At the ML-r2SCAN meta-GGA level, Mn9Ni8CdHf18 [C2/m] shows an absolute spin polarisation at the Fermi level of 1 %. At the ML-r2SCAN+U level, FeMg2SbO6 [#146] shows a largest phonon band gap of 33 1/cm.